{"compound": "CuPdPt2", "space_group": "P4/mmm", "method": "ML-r2SCAN meta-GGA", "elastic anisotropy (universal index)": 0.8}
{"compound": "YAuSi", "space_group": "P63/mmc", "method": "ML-r2SCAN meta-GGA", "elastic anisotropy (universal index)": 0.5}
{"compound": "GaPd6Au", "space_group": "P4/mmm", "method": "ML-r2SCAN meta-GGA", "elastic anisotropy (universal index)": 2.3}
{"compound": "Be2Cu3AgAs4", "space_group": "P-4m2", "method": "ML-r2SCAN meta-GGA", "elastic anisotropy (universal index)": 0.6}
{"compound": "Y2NiO6", "space_group": "Fddd", "method": "ML-r2SCAN meta-GGA", "elastic anisotropy (universal index)": 2.2}
{"compound": "Ag2PdFeF8", "space_group": "P-1", "method": "ML-r2SCAN meta-GGA", "elastic anisotropy (universal index)": 4}
{"compound": "Ti2V2Al", "space_group": "P-62m", "method": "ML-r2SCAN meta-GGA", "elastic anisotropy (universal index)": 0.3}
{"compound": "CrO(BiO4)", "space_group": "P21/c", "method": "ML-r2SCAN+U+rVV10", "elastic anisotropy (universal index)": 2.3}
{"compound": "TiTaNbIr", "space_group": "Imm2", "method": "ML-r2SCAN meta-GGA", "elastic anisotropy (universal index)": 0.20}
{"compound": "ScNi4Pt", "space_group": "F-43m", "method": "ML-r2SCAN meta-GGA", "elastic anisotropy (universal index)": 0.026}
{"compound": "Zr3PtGa3", "space_group": "C2/m", "method": "ML-r2SCAN meta-GGA", "elastic anisotropy (universal index)": 0.4}
{"compound": "CrTh3Si", "space_group": "Pmn21", "method": "ML-r2SCAN meta-GGA", "elastic anisotropy (universal index)": 0.3}